Surrogate-model predictions for real and hypothetical materials

Q: What does ML-HSE06, on the structure from r²SCAN give for TlLuTi2O6 (Pbam)?
A: The electronic contribution to the relative permittivity at the HSE06 level is 4.95.